# Properties predicted by machine learning for real and hypothetical materials

With ML-r2SCAN shifted to the HSE06 gap + spin-orbit coupling, we obtain for ordered Rb0.5Li0.5FrPb2 in Cmcm, orthorhombic a direct-transition absorption coefficient α(589 nm) of 46.5 per μm. With ML-r2SCAN+rVV10, we obtain for a neutral Ag vacancy in BaAg3Hg2Pb2Se8 in R-3m a vacancy-induced change in total magnetic moment of -0.001 Bohr magnetons. With ML-r2SCAN, we obtain for C6H8O4Zn in P2/c, monoclinic an elastic stiffness constant C12 of 12 GPa. Calculations on VCoO4 in Pnma, orthorhombic (temperature: 300 K) with ML-r2SCAN+U yield a frequency at 90% cumulative lattice thermal conductivity of 218 cm-1. Calculations on the (001) face of HCuAs2O7 in P2_1/c, monoclinic with ML-r2SCAN yield an energy of occupied surface states above the valence band maximum of 0.243 eV. With ML-r2SCAN, we obtain for Ir5PAl4 in P4/mmm an elastic stiffness constant C33 of 396 GPa. With ML-r2SCAN+rVV10, we obtain for the hexagonal Ti2AlC(0001)/cubic CdTe(110) interface a minimum distance across the interface d_min of 2.71 Å. With ML-r2SCAN, we obtain for ZnPdRhHf in F-43m, cubic a density of states at the Fermi level of 0.592 per eV per atom.